Values estimated by a neural network for real and hypothetical materials (not calculations):

## Ga3RuBa in Pm, (10-1) slab
ML-r²SCAN results
surface energy per unit area: 0.9 J/m²